ML estimates (not simulated directly).

ML-DFT (r2SCAN) predicts that cubic K<sub>2</sub>Sn<sub>2</sub>O<sub>3</sub> (evaluated at temperature T = 300 K) has an isotopically pure lattice thermal conductivity of 1.4 W/(m K).

ML-r²SCAN+D3 gives melt-quenched amorphous As<sub>53</sub>Te<sub>47</sub> (remark: a learned potential made the glass) a formation energy of 0.1 eV atom⁻¹.

ML-hybrid DFT (HSE06) predicts that BaNaGa2SnH5 [P21/c] has an estimated band gap of 1.8 eV.

ML-DFT (r2SCAN) predicts that the (101) ZrTi<sub>2</sub>N<sub>2</sub> surface [Imm2] has a surface energy of 2.1 J/m2.

ML-DFT (r2SCAN) predicts that the (001) surface of Sc2TiNi2 [Imm2] has an electron work function of 2.8 eV.

ML-DFT (r2SCAN) gives a single germanium impurity atom in manganese metal [P6<sub>3</sub>/mmc] a ΔH<sub>sol</sub> (elemental solute reference) of -0.6 eV.

ML-r²SCAN with hybrid band edges gives an amorphous Ti<sub>0.7</sub>Al<sub>0.3</sub>O<sub>1.85</sub>/single-layer MoSe<sub>2</sub> stack (remark: a learned potential made the glass; this method failed a lab check) a conduction band lineup (Ti<sub>0.7</sub>Al<sub>0.3</sub>O<sub>1.85</sub> measured from MoSe<sub>2</sub>) of 0.3 eV.

ML-DFT (r2SCAN) gives Rb<sub>3</sub>LiP<sub>2</sub>O<sub>6</sub>F<sub>2</sub> [P1] (remark: without LO-TO splitting) a maximum zone-center phonon frequency (no LO-TO splitting) of 1179 1/cm.

ML-r²SCAN+rVV10 predicts that melt-quenched amorphous Sc<sub>2</sub>O<sub>3</sub>-doped Al<sub>2</sub>O<sub>3</sub> (5 mol% Sc<sub>2</sub>O<sub>3</sub>) (remark: a learned potential made the glass) has a modulus of elasticity of 160 GPa.

ML-hybrid DFT (HSE06) gives the (100) SrMgCdP<sub>2</sub> surface [C2/m] (from the bulk band edges) an E<sub>vac</sub> − E<sub>VBM</sub> of 4.1 eV.

ML-r²SCAN+rVV10 gives melt-quenched amorphous Te<sub>40</sub>Si<sub>33</sub>Ge<sub>27</sub> (remark: a learned potential made the glass) a formation energy of 0.1 eV atom⁻¹.

ML-r²SCAN+U and HSE06 gives ScAl7V24O72 [P-1] a total (electronic + ionic) dielectric constant of 10.